# Approximate values from a learned model for known or invented materials (not calculations)

[ML-r2SCAN+rVV10] Al(001) bonded to Sr2TiO4(001) (remark: this method failed a lab check): work of separation = 1.19 J/m²